Predictions of a model fitted to DFT for real and hypothetical materials (not calculations)

Q: What does ML-r2SCAN+rVV10 give for BaSr₂As (R3m, #160)?
A: The K0 is 15 GPa.

Q: What does ML-HSEsol give for Li17FeTa18O36 (P-3m1)?
A: The E_form is -2.5 eV per atom.

Task: estimate the ML model of a dielectric-dependent hybrid+SOC result for the AgNbO₃–NaₓAg₁₋ₓTaO₃ (x = 0.5) heterointerface (substrate: AgNbO₃(001)) (remark: this method failed a lab check).
Answer: VBO (first layer relative to the second layer) 0.4 eV

Q: What does ML-r2SCAN+rVV10 with HSE06 band edges give for a film of I4/mmm K₂MgH₄(001) on I-42d CdSnP₂(110), lattice match 3?
A: The VBO (film relative to the substrate) is -1.1 eV.

Q: What does ML-r2SCAN give for a-MgO-Al₂O₃-SiO₂ (molar ratio 52.1:21.2:26.7) (remark: a learned potential made the glass)?
A: The E_form is -3.0 eV per atom.

Task: estimate the ML-r2SCAN result for CsIn₂CuC₆ (Pnma, #62).
Answer: K0 55 GPa

Q: What does ML-r2SCAN and r2SCAN+rVV10 give for SrLa5BiS7 (P1)?
A: The clamped-ion dielectric permittivity ε(∞) is 7.4.

Task: estimate the ML-r2SCAN result for Cu₂Ga₂O₅ (Pnma, #62).
Answer: r2SCAN-calculated ε_inf 5.0

Task: estimate the ML model of the study of adsorption in HSE06+D4 (starting from r2SCAN+rVV10's structures) result for CsLiGd₂S₄ (010) (Cmcm, #63).
Answer: E_ads(O) from HSE06+D4 1.7 eV

Q: What does an ML model of a dielectric-dependent hybrid+SOC give for the β-AlₓIn₁₋ₓGaO₃ (x = 0.75)–β-AlGaO₃ heterointerface (substrate: β-Al₀.₂₅In₀.₂₅Ga₁.₅O₃(010)) (remark: this method failed a lab check)?
A: The VBO (first layer relative to the second layer) is 0.0 eV.

Q: What does ML-r2SCAN give for the La₂Sb/InAlP₂(110) interface?
A: The interfacial energy σ is -1.0 J m⁻².

Q: What does ML-r2SCAN+rVV10 give for Fr (P6₃/mmc, #194)?
A: The predicted energy gap is 0.0 eV.